ML estimates for real and hypothetical materials:

When a CrHf gate electrode on a-SiO2 is calculated with ML-r2SCAN meta-GGA (remark: a learned potential made the glass), the unrelaxed W_ad is 2.7 J/m2.
We ran ML-HSE06 hybrid DFT on orthorhombic TiBaSeS2 (C222_1) and found that its predicted band-gap energy is 0.4 eV.